ML-r2SCAN+rVV10 with HSE06 band edges predicts that monolayer ZrSe2 on PtTe2 (remark: this method failed a lab check) has an electron injection barrier of 0.23 eV.
ML-r2SCAN+rVV10 with HSE06 band edges predicts that the ML BiOBr/PdTe$_2$ interface (remark: this method failed a lab check) has an electron injection barrier of -0.07 eV.